| formula | space group | system | theory | result |
|---|---|---|---|---|
| (112)-oriented tetragonal TiFeSn5 surface | P4/mmm, #123 | - | ML-RPBE | E_ads(O) from RPBE -0.67 eV |
| (10-12)-oriented hexagonal Ti3Zn7Cu2Rh3Au4 surface | P63/mmc, #194 | - | an ML model of the study of adsorption in HSE06 (starting from r2SCAN's structures) | adsorption energy E_ads of CH3 calculated with the HSE06 hybrid functional 0.33 eV |
| (21-30)-oriented hexagonal Hf3Ge surface | P63/mmc, #194 | - | ML-RPBE | OH adsorption energy (RPBE) -2.11 eV |
| (0001)-oriented hexagonal chromium diboride surface | P6/mmm, #191 | - | an ML model of the study of adsorption in HSE06 (starting from r2SCAN's structures) | E_ads(H) from HSE06 -0.92 eV |
| (110)-oriented cubic Ti2MnGa surface | Fm-3m, #225 | - | ML-RPBE | CH3 adsorption energy (RPBE) -0.06 eV |
| (12-32)-oriented rhombohedral tungsten monocarbide surface | R-3m, #166 | - | ML-r2SCAN | meta-GGA (r2SCAN) adsorption energy for *H -1.03 eV |
| Ca6HfO8 | Fm-3m | (211) surface | ML-RPBE | E_ads(N) from RPBE 0.96 eV |
| (111)-oriented orthorhombic lanthanum monophosphide surface | Cmcm, #63 | - | ML-BEEF-vdW, on RPBE's structures | BEEF-vdW nitrogen adsorption energy E_ads -0.13 eV |
| (10-2)-oriented monoclinic TiRuBi surface | Pm, #6 | - | ML-r2SCAN | meta-GGA (r2SCAN) adsorption energy for *S -2.38 eV |
| (01-12)-oriented trigonal La2Hf3O9 surface | P-3c1, #165 | - | an ML model of the study of adsorption in HSE06+D4 (starting from r2SCAN+rVV10's structures) | HSE06-D4 adsorption energy of CO -0.60 eV |
| Y2Sc6C3N | R-3m | (0001) surface | ML-RPBE | E_ads(O) from RPBE -3.31 eV |
| (102)-oriented tetragonal PrNiSb2 surface | P4/nmm, #129 | - | ML-RPBE | E_ads(C) from RPBE 3.10 eV |
| (010)-oriented orthorhombic Sr2GeTe4 surface | Ama2, #40 | - | an ML model of the study of adsorption in HSE06 (starting from r2SCAN's structures) | E_ads(H) from HSE06 0.84 eV |
| (100)-oriented cubic ordered Hf0.75Ti0.25C surface | Pm-3m, #221 | - | an ML model of the study of adsorption in HSE06+D4 (starting from r2SCAN's structures) | H adsorption energy (HSE06+D4) -0.79 eV |
| GdPt2Ge2 | P4/nmm | (112) surface | ML-RPBE | E_ads(O) from RPBE -0.43 eV |
| (10-10)-oriented hexagonal Mn3ZnPdPt3Pb8 surface | P-62m, #189 | - | ML-RPBE | E_ads(H) from RPBE -0.18 eV |
| (110)-oriented monoclinic TeS4O14 surface | P21/c, #14 | - | ML-RPBE | CO adsorption energy (RPBE) -0.23 eV |
| (001)-oriented orthorhombic IrTiAl2 surface | Pmn21, #31 | - | ML-RPBE | CH3 adsorption energy (RPBE) 0.36 eV |
| TaNiPd4Au4 | Cmmm | (010) surface | ML-RPBE | E_ads(O) from RPBE 2.96 eV |
| (001)-oriented monoclinic hafnium(IV) silicate surface | C2/m, #12 | - | an ML model of the study of adsorption in HSE06+D4 (starting from r2SCAN's structures) | H adsorption energy (HSE06+D4) 1.48 eV |
| (321)-oriented cubic MnZn4Al3 surface | Im-3m, #229 | - | ML-RPBE | E_ads(H) from RPBE 0.04 eV |
| (11-20)-oriented hexagonal HfUCo6 surface | P-6m2, #187 | - | ML-RPBE | E_ads(H) from RPBE -0.70 eV |
| (111)-oriented cubic Ni3Ti surface | Pm-3m, #221 | - | ML-RPBE | E_ads(C) from RPBE 2.39 eV |
| (112)-oriented tetragonal Al2B surface | I4/mcm, #140 | - | ML-r2SCAN | meta-GGA (r2SCAN) adsorption energy for *F -2.05 eV |
| (110)-oriented cubic Ba3Pd4Au4 surface | I-43m, #217 | - | an ML model of the study of adsorption in HSE06+D4 (starting from r2SCAN's structures) | Cl adsorption energy (HSE06+D4) -2.34 eV |
| (20-21)-oriented hexagonal Ba2Sr3In5SnRu2 surface | P-6m2, #187 | - | ML-r2SCAN | meta-GGA (r2SCAN) adsorption energy for *S -2.57 eV |
| La2BiN | R-3m | (0001) surface | ML-r2SCAN | meta-GGA (r2SCAN) adsorption energy for *H -0.59 eV |
| Mg2AuAs6 | P-3 | (10-10) surface | ML-r2SCAN | meta-GGA (r2SCAN) adsorption energy for *Cl -1.24 eV |
| (010)-oriented orthorhombic Hf2IrAl3 surface | Ama2, #40 | - | ML-r2SCAN | meta-GGA (r2SCAN) adsorption energy for *S -3.30 eV |
| (110)-oriented tetragonal CuNi4B4 surface | P42/n, #86 | - | an ML model of the study of adsorption in HSE06 (starting from r2SCAN's structures) | E_ads(H) from HSE06 -0.45 eV |
| (0001)-oriented rhombohedral Bi4Te3 surface | R-3m, #166 | - | ML-RPBE | E_ads(H) from RPBE 1.08 eV |
| (112)-oriented tetragonal Co2NiPt7Rh14 surface | P-4m2, #115 | - | ML-r2SCAN | E_ads of H2O (r2SCAN) -0.66 eV |